Surrogate-model predictions

{"formula": "cubic lead telluride (100) with a cubic copper(111) overlayer", "xc": "surrogate r2SCAN+rVV10", "remark": "this method failed a lab check: work of separation", "interface separation energy [J/m^2]": 1.35}
{"formula": "orthorhombic lanthanum yttrium oxide (110) with a hexagonal indium nitride (10-10) overlayer", "xc": "surrogate r2SCAN+rVV10", "interface separation energy [J/m^2]": 1.32}
{"formula": "AgMg(110) on V-ended SrVO3(001) (cubic perovskite structure)", "xc": "surrogate r2SCAN+rVV10", "remark": "this method has passed no lab check, and failed one on pairs that react", "work of interfacial separation per unit area [J/m^2]": 1.34}
{"formula": "orthorhombic chromium tetraboride (001) with a monoclinic tantalum ditelluride (20-1) overlayer", "xc": "surrogate r2SCAN+rVV10", "interface separation energy [J/m^2]": 1.06}
{"formula": "monoclinic Pd₇Se₂(001) with a monoclinic cobalt monogermanide (110) overlayer", "xc": "surrogate r2SCAN+rVV10", "interface separation energy [J/m^2]": 2.87}
{"formula": "cubic LaMg₂(111) with a hexagonal Pt₂B(0001) overlayer", "xc": "surrogate r2SCAN+rVV10", "interface separation energy [J/m^2]": 3.77}
{"formula": "cubic bismuth iridate (111) with a cubic indium monotelluride (111) overlayer", "xc": "surrogate r2SCAN+rVV10", "interface separation energy [J/m^2]": 1.39}
{"formula": "cubic indium phosphide (110) with a rhombohedral nickel chloride (0001) overlayer", "xc": "surrogate r2SCAN+rVV10", "interface separation energy [J/m^2]": 0.22}